Calculated results with some random noise added

monoclinic HfO2 (P21/c), Al_Hf substitutional defect and Ti at a site normally held by Hf side by side / approximate HSE06 (remark: the host may rearrange around Al_Hf–Ti_Hf(+1); the host may rearrange around Al_Hf(+1)) / binding energy when E_F lies at the host's own trapped hole's level: -0.04 eV
diamond cubic Si (Fd-3m), substitutional Sn on the Si site next to the Zn_Si substitutional defect / approximate HSE06 (remark: at or just beyond a band edge in HSE06) / ε(+1/0) referenced to the valence band edge: -0.02 eV
HfZrO4 (Pc), vacancy on the O site next to a V_Zr vacancy, an ordered alloy / approximate HSE06 (remark: the host may rearrange around v_O–v_Zr(+2); a lower state of v_O–v_Zr(+2) may be missing; v_Zr(0) can rearrange into a lower defect; the host may rearrange around v_Zr(0); v_Zr can rearrange into a lower defect) / binding energy for E_F pinned at the host's own trapped hole's level: 1.37 eV
alpha-Al2O3 (R-3c), nearest-neighbor pair of a Zn_Al substitution and magnesium replacing an aluminum atom / approximate HSE06 / pair binding energy for a Fermi level at the valence band's top: 0.09 eV
α-quartz SiO2, 1NN complex of the H_i defect with substitutional Al on the Si site / approximate HSE06 / binding energy of the pair in charge state +1: 1.01 eV